Machine-learning estimates, not calculations

Formula, Symmetry, System, Method, Remark, Result
alpha-GaN, -, Cu substituting for Ga paired with Nb replacing a Ga atom, ML-estimated HSE06, shallow levels aren't counted, +1/0 transition level relative to the CBM (downward) 2.36 eV
HfZrO4, Pc, "V_Zr vacancy beside Be substituting for Zr, an ordered alloy", estimated HSE06, shallow levels aren't counted, E_C − ε(-3/-4) 3.54 eV
2H-MoS2, P63/mmc, Sn_Mo substitutional defect immediately neighbouring one N atom in place of a host S atom, surrogate HSE06, shallow levels aren't counted, depth of the -1/-2 level below the CBM 0.49 eV
monoclinic ZrO2, P21/c, C on O's site next to C on Zr's site, ML-estimated HSE06, shallow levels aren't counted, +4/+2 transition level relative to the CBM (downward) 2.49 eV
C, Fd-3m, Ni_C-Sn_C complex, ML-HSE06, shallow levels aren't counted, transition level below conduction band (-1/-2) 1.07 eV
w-AlN, -, Se-on-N substitution adjacent to Y occupying one Al site, ML-predicted HSE06, shallow levels aren't counted, transition level below conduction band (+1/0) 0.57 eV
sinoite (Si2N2O), -, N in place of one O atom next to a Sr atom occupying a Si site, surrogate HSE06, shallow levels aren't counted, ε(+2/+1) measured down from the conduction band edge 6.05 eV
zinc-blende ZnS, -, N on S's site next to a vacancy of Zn, estimated HSE06, shallow levels aren't counted, CBM-referenced depth of ε(+1/0) 2.81 eV
rock-salt MgO, -, Al_Mg-F_i complex, ML-estimated HSE06, shallow levels aren't counted, CBM-referenced depth of ε(+1/0) 5.85 eV
cubic InP, F-43m, B_In-P_In pair, ML-HSE06, shallow levels aren't counted, depth of the +2/+1 level below the CBM 0.45 eV
cubic In2O3, -, Hf on In's site next to Na on In's site, ML-predicted HSE06, shallow levels aren't counted, +2/+1 thermodynamic level below the CBM 2.56 eV